Estimates for ideal, clean interfaces

Calculations on Os(0001) on TiO2(101) (anatase structure) with ML-r²SCAN+rVV10 (remark: this method failed a lab check: a work of adhesion's change between two substrates) yield a work of separation of 1.23 J/m².
Calculations on the cubic Sr3SnO(110)/orthorhombic NaAlF4(010) interface with ML-r²SCAN+rVV10 (remark: this method failed a lab check: work of separation) yield a work of separation of 0.58 J/m².
Calculations on Cu(111) on Mo-ended Mo3Si(001) (A15 structure) with ML-r²SCAN+rVV10 (remark: this method has passed no lab check, and failed one on pairs that react) yield a work of separation of 3.07 J/m².
With ML-r²SCAN+rVV10, we obtain for the rhombohedral CuRhO2(10-14)/trigonal AgScSe2(10-10) interface a work of separation of 2.45 J/m².